{"compound": "Ca(OH)Cl", "space_group": "P-3m1", "method": "ML-r²SCAN", "shear modulus [GPa]": 13.0}
{"compound": "Mo3Se3O14F4", "space_group": "I-4", "method": "ML-r²SCAN", "formation energy [eV per atom]": -1.60}